Surrogate-model predictions for real and hypothetical materials (not calculations):

With ML-r2SCAN+rVV10, we obtain for a film of MoTe$_2$ (0001) [P6$_3$/mmc] on BaHfN$_2$ (001) [P4/nmm] an interface dipole of 2.0 eV.
With ML-r2SCAN+rVV10, we obtain for a film of SrS$_2$ (112) [I4/mcm] on HfO$_2$ (110) [Fm$\bar{3}$m] an interface dipole of 0.5 eV.